Approximate values from a learned model for possibly hypothetical materials (not calculations)

We ran ML-DFT-r2SCAN on Ga1 Ge1 Ir1 (P4mm) and found that its formation energy is -0.29 eV atom⁻¹.

When C1 Nb3 Pd1 (Cmcm) is calculated with ML-DFT-r2SCAN, the formation energy is -0.41 eV atom⁻¹.